Approximate values from a learned model for materials that may not exist (not simulated directly).

[ML-r2SCAN with HSE06 band edges] SrCuScSe3 in P21/m, Mn on Sc's site, in the growth that favours it most (remark: further charges may be stable): defect formation energy E^f for a mid-gap Fermi level = 0.03 eV
[ML-r2SCAN+rVV10 with HSE06 band edges] Bi2Te2O in Cc, Te-on-Bi antisite defect (Te_Bi), in the growth that favours it most (remark: further charges may be stable): defect formation energy E^f for a mid-gap Fermi level = 0.63 eV
[ML-r2SCAN+rVV10 with HSE06 band edges] tungsten disulphide in R3m, Ho dopant on a W site (Ho_W), in the growth that favours it most (remark: further charges may be stable): defect formation energy E^f for a mid-gap Fermi level = 3.23 eV
[ML-r2SCAN+rVV10 with HSE06 band edges] AgMg2GaTe4 in I-42m, Si on Ga's site, in the growth that favours it most (remark: further charges may be stable): defect formation energy E^f for a mid-gap Fermi level = 0.69 eV
[ML-r2SCAN with HSE06 band edges] Ba2NbPO7 in Pc, Ba on Nb's site, in the growth that favours it most (remark: further charges may be stable): defect formation energy E^f for a mid-gap Fermi level = 2.68 eV
[ML-r2SCAN+rVV10 with HSE06 band edges] Ba2CuInS4 in P2_1, vacancy on the Ba sublattice (V_Ba), in the growth that favours it most (remark: further charges may be stable): defect formation energy E^f for a mid-gap Fermi level = 0.68 eV
[ML-r2SCAN with HSE06 band edges] YAl7N8 in Cm, interstitial H (H_i), in the growth that favours it most (remark: further charges may be stable): defect formation energy E^f for a mid-gap Fermi level = 1.02 eV
[ML-r2SCAN+rVV10 with HSE06 band edges] Rb2TlFe2Sb2S8 in Cmcm, Mn on Fe's site, in the growth that favours it most (remark: further charges may be stable): defect formation energy E^f for a mid-gap Fermi level = 0.29 eV
[ML-r2SCAN+rVV10 with HSE06 band edges] ordered W0.5Mo0.5SeS in P-6m2, vanadium dopant on a Mo site, in the growth that favours it most (remark: further charges may be stable): defect formation energy E^f for a mid-gap Fermi level = -0.03 eV
[ML-r2SCAN+rVV10 with HSE06 band edges] Cd2ZnS3 in Cc, vacancy on the Zn sublattice (V_Zn), in the growth that favours it most (remark: further charges may be stable): defect formation energy E^f for a mid-gap Fermi level = 1.99 eV
[ML-r2SCAN with HSE06 band edges] GeS3O11 in C2/m, S self-interstitial (S_i), in the growth that favours it most (remark: further charges may be stable): defect formation energy E^f for a mid-gap Fermi level = 3.43 eV
[an ML model of the study of a defect (r2SCAN+rVV10, against HSE06's band edges)] CdAl2GeAs4 in I-4, interstitial H (remark: further charges may be stable): defect formation energy at mid-gap under the most favorable growth conditions = 1.76 eV
[an ML model of the study of a defect (r2SCAN, against HSE06's band edges)] yttrium trifluoride in Pnma, Pt dopant on an Y site (Pt_Y) (remark: further charges may be stable): defect formation energy at mid-gap under the most favorable growth conditions = 1.26 eV
[an ML model of the study of a defect (r2SCAN, against HSE06's band edges)] ordered Cd0.5Zn0.5GeP2 in I-4, Ag dopant on a Ge site (Ag_Ge) (remark: further charges may be stable): defect formation energy at mid-gap under the most favorable growth conditions = 1.97 eV
[ML-r2SCAN with HSE06 band edges] Ca8La18Zn4O39 in R-3m, Zn on La's site, in the growth that favours it most (remark: further charges may be stable): defect formation energy E^f for a mid-gap Fermi level = 1.21 eV
[ML-r2SCAN with HSE06 band edges] BAs in F-43m, interstitial Cd, in the growth that favours it most (remark: further charges may be stable): defect formation energy E^f for a mid-gap Fermi level = 6.54 eV
[ML-r2SCAN with HSE06 band edges] Na2Y2HfS6 in C2/m, P dopant on a S site (P_S), in the growth that favours it most (remark: further charges may be stable): defect formation energy E^f for a mid-gap Fermi level = 1.48 eV
[ML-r2SCAN with HSE06 band edges] MgAs4 in P4_12_12, P dopant on an As site (P_As), in the growth that favours it most (remark: further charges may be stable): defect formation energy E^f for a mid-gap Fermi level = 0.05 eV
[ML-r2SCAN with HSE06 band edges] beryllium silicon nitride in Pna2_1, O dopant on a N site (O_N), in the growth that favours it most (remark: further charges may be stable): defect formation energy E^f for a mid-gap Fermi level = 0.89 eV
[an ML model of the study of a defect (r2SCAN, against HSE06's band edges, with one trapped carrier's self-interaction removed)] ScSbO4 in P2/c, Te dopant on a Sb site (Te_Sb) (remark: further charges may be stable): defect formation energy at mid-gap under the most favorable growth conditions = -0.03 eV
[ML-r2SCAN with HSE06 band edges] Cs2Ga3As5O18 in P2/c, Si on Ga's site, in the growth that favours it most (remark: further charges may be stable): defect formation energy E^f for a mid-gap Fermi level = 0.52 eV
[ML-r2SCAN with HSE06 band edges] Ti3Sn2O10 in P4_2/mnm, vacancy on the O sublattice (V_O), in the growth that favours it most (remark: further charges may be stable): defect formation energy E^f for a mid-gap Fermi level = -0.43 eV
[ML-r2SCAN with HSE06 band edges] Ga2La2As2O9 in C2/c, Ga-on-As antisite defect (Ga_As), in the growth that favours it most (remark: further charges may be stable): defect formation energy E^f for a mid-gap Fermi level = 1.38 eV
[an ML model of the study of a defect (r2SCAN+rVV10, against HSE06's band edges)] potassium tetraselenoantimonate in R3c, Sn dopant on a Sb site (Sn_Sb) (remark: further charges may be stable): defect formation energy at mid-gap under the most favorable growth conditions = 0.26 eV
[ML-r2SCAN with HSE06 band edges] scandium(III) oxide in C2/m, Cl dopant on an O site (Cl_O), in the growth that favours it most (remark: further charges may be stable): defect formation energy E^f for a mid-gap Fermi level = 0.20 eV
[an ML model of the study of a defect (r2SCAN+rVV10, against HSE06's band edges)] Mg2TlZn4P19 in I-42m, interstitial H (remark: further charges may be stable): defect formation energy at mid-gap under the most favorable growth conditions = 1.10 eV
[ML-r2SCAN with HSE06 band edges] AcV3O9 in P2_1/m, vanadium-on-Ac antisite defect, in the growth that favours it most (remark: further charges may be stable): defect formation energy E^f for a mid-gap Fermi level = 1.83 eV
[ML-r2SCAN with HSE06 band edges] ScZnPO in R-3m, Ca dopant on a Sc site (Ca_Sc), in the growth that favours it most (remark: further charges may be stable): defect formation energy E^f for a mid-gap Fermi level = -0.36 eV
[ML-r2SCAN with HSE06 band edges] Cu9Si4Se3S10 in I-4, interstitial H (H_i), in the growth that favours it most (remark: further charges may be stable): defect formation energy E^f for a mid-gap Fermi level = 1.55 eV
[an ML model of the study of a defect (r2SCAN, against HSE06's band edges, with one trapped carrier's self-interaction removed)] ZnAlPSe in Pmn2_1, Mn dopant on a Zn site (Mn_Zn) (remark: further charges may be stable): defect formation energy at mid-gap under the most favorable growth conditions = 0.12 eV
[ML-r2SCAN+rVV10 with HSE06 band edges] BiSb3Te6 in R-3m, aluminum at the bismuth position, Δμ at the growth limit of lowest defect ΔH_f (remark: further charges may be stable): defect formation energy E^f for a mid-gap Fermi level = 0.30 eV
[ML-r2SCAN with HSE06 band edges] titania in C2/m, Al dopant on a Ti site (Al_Ti), in the growth that favours it most (remark: further charges may be stable): defect formation energy E^f for a mid-gap Fermi level = 0.66 eV